1. LaGa0.75Lu0.25O3–PbTiO3 heterointerface, pseudomorphic on BaTiO3(001): an ML model of a dielectric-dependent hybrid with spin–orbit coupling (remark: this method failed a lab check) conduction band offset of PbTiO3 with respect to LaGa0.75Lu0.25O3 -2.70 eV
2. YScO3–NaSbO3 heterointerface, pseudomorphic on Sr0.5Pb0.5Zr0.5Sn0.5O3(001): an ML model of a dielectric-dependent hybrid with spin–orbit coupling (remark: this method failed a lab check) conduction band offset of NaSbO3 with respect to YScO3 -4.04 eV
3. La0.5Y0.5Al0.5In0.5O3/SrTiO3 on Ba0.5Ca0.5SnO3(001): an ML model of a dielectric-dependent hybrid with spin–orbit coupling (remark: this method failed a lab check) conduction band offset of SrTiO3 with respect to La0.5Y0.5Al0.5In0.5O3 -2.27 eV
4. LaSc0.75Lu0.25O3/LaAl0.75In0.25O3 on BaSnO3(001): an ML model of a dielectric-dependent hybrid with spin–orbit coupling (remark: this method failed a lab check) conduction band offset of LaAl0.75In0.25O3 with respect to LaSc0.75Lu0.25O3 -0.26 eV
5. KTaO3–NaNbO3 heterointerface, pseudomorphic on Ba0.5Ca0.5TiO3(001): an ML model of a dielectric-dependent hybrid with spin–orbit coupling (remark: this method failed a lab check) conduction band offset of NaNbO3 with respect to KTaO3 -0.33 eV
6. SrSnO3–KTaO3 heterointerface, pseudomorphic on SrHfO3(001): an ML model of a dielectric-dependent hybrid with spin–orbit coupling (remark: this method failed a lab check) conduction band offset of KTaO3 with respect to SrSnO3 0.03 eV
7. β-Ga2O3–β-AlIn0.25Ga0.75O3 heterointerface, pseudomorphic on β-Al0.5Ga1.5O3(001): an ML model of a dielectric-dependent hybrid with spin–orbit coupling (remark: this method failed a lab check) conduction band offset of β-AlIn0.25Ga0.75O3 with respect to β-Ga2O3 0.52 eV
8. β-Al1.25In0.25Ga0.5O3–β-AlIn0.25Ga0.75O3 heterointerface, pseudomorphic on β-Ga2O3(−201): an ML model of a dielectric-dependent hybrid with spin–orbit coupling (remark: this method failed a lab check) conduction band offset of β-AlIn0.25Ga0.75O3 with respect to β-Al1.25In0.25Ga0.5O3 -0.14 eV
9. SrSnO3–PbZr0.5Ti0.5O3 heterointerface, pseudomorphic on SrZr0.5Sn0.5O3(001): an ML model of a dielectric-dependent hybrid with spin–orbit coupling (remark: this method failed a lab check) conduction band offset of PbZr0.5Ti0.5O3 with respect to SrSnO3 0.49 eV
10. YInO3–K0.5Na0.5TaO3 heterointerface, pseudomorphic on SrTiO3(001): an ML model of a dielectric-dependent hybrid with spin–orbit coupling (remark: this method failed a lab check) conduction band offset of K0.5Na0.5TaO3 with respect to YInO3 -1.32 eV
11. β-(Al0.75In0.25)2O3–β-Al0.5In0.25Ga1.25O3 heterointerface, pseudomorphic on β-Ga2O3(001): an ML model of a dielectric-dependent hybrid with spin–orbit coupling (remark: this method failed a lab check) conduction band offset of β-Al0.5In0.25Ga1.25O3 with respect to β-Al1.5In0.5O3 -0.59 eV
12. β-AlGaO3–β-(Al0.125Sc0.875)2O3 heterointerface, pseudomorphic on β-Al1.25Ga0.75O3(010): an ML model of a dielectric-dependent hybrid with spin–orbit coupling (remark: this method failed a lab check) conduction band offset of β-Al0.25Sc1.75O3 with respect to β-AlGaO3 0.23 eV
13. Sr0.5Ca0.5SnO3/SrTiO3 on KNb0.25Sb0.75O3(001): an ML model of a dielectric-dependent hybrid with spin–orbit coupling (remark: this method failed a lab check) conduction band offset of SrTiO3 with respect to Sr0.5Ca0.5SnO3 -0.33 eV
14. β-(In0.125Ga0.875)2O3–β-Al0.5In0.5GaO3 heterointerface, pseudomorphic on β-AlGaO3(−201): an ML model of a dielectric-dependent hybrid with spin–orbit coupling (remark: this method failed a lab check) conduction band offset of β-Al0.5In0.5GaO3 with respect to β-In0.25Ga1.75O3 0.10 eV
15. BaSn0.5Ge0.5O3/Sr0.5Ca0.5Hf0.25Sn0.75O3 on PrScO3(001): an ML model of a dielectric-dependent hybrid with spin–orbit coupling (remark: this method failed a lab check) conduction band offset of Sr0.5Ca0.5Hf0.25Sn0.75O3 with respect to BaSn0.5Ge0.5O3 2.95 eV
16. SrZr0.5Ti0.5O3–CaSnO3 heterointerface, pseudomorphic on K0.5Na0.5TaO3(001): an ML model of a dielectric-dependent hybrid with spin–orbit coupling (remark: this method failed a lab check) conduction band offset of CaSnO3 with respect to SrZr0.5Ti0.5O3 -0.26 eV
17. PbHfO3–PbTiO3 heterointerface, pseudomorphic on SrTiO3(001): an ML model of a dielectric-dependent hybrid with spin–orbit coupling (remark: this method failed a lab check) conduction band offset of PbTiO3 with respect to PbHfO3 -0.49 eV
18. PbHfO3/La0.5Y0.5ScO3 on Ba0.5Pb0.5TiO3(001): an ML model of a dielectric-dependent hybrid with spin–orbit coupling (remark: this method failed a lab check) conduction band offset of La0.5Y0.5ScO3 with respect to PbHfO3 2.50 eV
19. β-Al1.25In0.5Ga0.25O3–β-Ga2O3 heterointerface, pseudomorphic on β-Al1.5In0.25Ga0.25O3(010): an ML model of a dielectric-dependent hybrid with spin–orbit coupling (remark: this method failed a lab check) conduction band offset of β-Ga2O3 with respect to β-Al1.25In0.5Ga0.25O3 -0.35 eV
20. AgNbO3/KNb0.5Sb0.5O3 on LaAl0.25Sc0.75O3(001): an ML model of a dielectric-dependent hybrid with spin–orbit coupling (remark: this method failed a lab check) conduction band offset of KNb0.5Sb0.5O3 with respect to AgNbO3 1.12 eV
21. NaTa0.25Sb0.75O3–SrZr0.25Ti0.75O3 heterointerface, pseudomorphic on LaAlO3(001): an ML model of a dielectric-dependent hybrid with spin–orbit coupling (remark: this method failed a lab check) conduction band offset of SrZr0.25Ti0.75O3 with respect to NaTa0.25Sb0.75O3 -0.16 eV
22. β-AlGaO3–β-Al0.75In0.25GaO3 heterointerface, pseudomorphic on β-Al0.25Ga1.75O3(001): an ML model of a dielectric-dependent hybrid with spin–orbit coupling (remark: this method failed a lab check) conduction band offset of β-Al0.75In0.25GaO3 with respect to β-AlGaO3 -0.50 eV
23. β-Al0.25In0.25Ga1.5O3–β-Al0.5In0.5GaO3 heterointerface, pseudomorphic on β-In0.25Ga1.75O3(−201): an ML model of a dielectric-dependent hybrid with spin–orbit coupling (remark: this method failed a lab check) conduction band offset of β-Al0.5In0.5GaO3 with respect to β-Al0.25In0.25Ga1.5O3 0.07 eV
24. β-Ga2O3–β-(Al0.625Ga0.375)2O3 heterointerface, pseudomorphic on β-Lu2O3(001): an ML model of a dielectric-dependent hybrid with spin–orbit coupling (remark: this method failed a lab check) conduction band offset of β-Al1.25Ga0.75O3 with respect to β-Ga2O3 1.14 eV
25. β-Al0.5In0.5GaO3/β-Al0.25In0.25Ga1.5O3 on β-Al0.75In0.25GaO3(010): an ML model of a dielectric-dependent hybrid with spin–orbit coupling (remark: this method failed a lab check) conduction band offset of β-Al0.25In0.25Ga1.5O3 with respect to β-Al0.5In0.5GaO3 0.10 eV
26. KNb0.25Sb0.75O3–PbHf0.5Ge0.5O3 heterointerface, pseudomorphic on SrSnO3(001): an ML model of a dielectric-dependent hybrid with spin–orbit coupling (remark: this method failed a lab check) conduction band offset of PbHf0.5Ge0.5O3 with respect to KNb0.25Sb0.75O3 1.75 eV
27. β-(Al0.625Ga0.375)2O3–β-(Al0.25Ga0.75)2O3 heterointerface, pseudomorphic on β-Al0.25In0.5Ga1.25O3(010): an ML model of a dielectric-dependent hybrid with spin–orbit coupling (remark: this method failed a lab check) conduction band offset of β-Al0.5Ga1.5O3 with respect to β-Al1.25Ga0.75O3 -0.76 eV
28. KSbO3–K0.5Na0.5NbO3 heterointerface, pseudomorphic on SrSnO3(001): an ML model of a dielectric-dependent hybrid with spin–orbit coupling (remark: this method failed a lab check) conduction band offset of K0.5Na0.5NbO3 with respect to KSbO3 1.89 eV
29. β-Al0.5In0.25Ga1.25O3/β-Al1.25In0.25Ga0.5O3 on β-Al0.75Ga1.25O3(001): an ML model of a dielectric-dependent hybrid with spin–orbit coupling (remark: this method failed a lab check) conduction band offset of β-Al1.25In0.25Ga0.5O3 with respect to β-Al0.5In0.25Ga1.25O3 0.49 eV
30. La0.5Y0.5Al0.25Sc0.75O3–Ba0.5Sr0.5GeO3 heterointerface, pseudomorphic on NdScO3(001): an ML model of a dielectric-dependent hybrid with spin–orbit coupling (remark: this method failed a lab check) conduction band offset of Ba0.5Sr0.5GeO3 with respect to La0.5Y0.5Al0.25Sc0.75O3 -4.04 eV
31. BiGaO3–PbTiO3 heterointerface, pseudomorphic on SrTiO3(001): an ML model of a dielectric-dependent hybrid with spin–orbit coupling (remark: this method failed a lab check) conduction band offset of PbTiO3 with respect to BiGaO3 -0.51 eV
32. PbSnO3–Ba0.5Pb0.5SnO3 heterointerface, pseudomorphic on AgSbO3(001): an ML model of a dielectric-dependent hybrid with spin–orbit coupling (remark: this method failed a lab check) conduction band offset of Ba0.5Pb0.5SnO3 with respect to PbSnO3 -0.38 eV